| Formula | Symmetry | Functional | Mean linear CTE at 300 K [ppm/°C] |
|---|---|---|---|
| triclinic Fe₅Cu₂O₉ | P1̄ | ML-r²SCAN+U | 7.1 |